Estimated by a model fitted to DFT

| formula | symmetry | case | method | remark | result |
|---|---|---|---|---|---|
| SiC | P6_3mc | migration of the Nb interstitial, 4H, neutral charge state | ML-estimated r2SCAN | - | migration barrier 2.41 eV |
| alpha-Al2O3 | - | Na_Al-Be_Al complex | ML-HSE06 | - | binding energy of the complex (energy cost of separating the pair) for neutral pair from neutral constituents 1.31 eV |
| monoclinic HfO2 | P21/c | interstitial Cu next to interstitial H | surrogate HSE06 | shallow levels aren't counted | (+3/+2) defect level above the top of the valence band 2.06 eV |
| c-Si | - | Li_i-Cr_i complex | ML-predicted HSE06 | - | binding energy of the complex (energy cost of separating the pair) for EF = Ev + Eg/2 -0.17 eV |